Estimates for ideal, clean interfaces

ML-predicted r2SCAN+rVV10 run on YNbO4(010) with a TiO2(101) [I4_1/amd] overlayer finished: work of separation = 0.6 J/m²
ML-predicted r2SCAN+rVV10 run on I4/mcm Mo5Ge3(110) on Fm-3m Pd(110) finished: work of separation = 4.1 J/m²
ML-predicted r2SCAN+rVV10 run on RbO(011) with a TiSi2(001) [Cmcm] overlayer (remark: this method failed a lab check: work of separation) finished: work of separation = 0.4 J/m²
ML-predicted r2SCAN+rVV10 run on Re(0001) with an AuSn(0001) overlayer finished: work of separation = 3 J/m²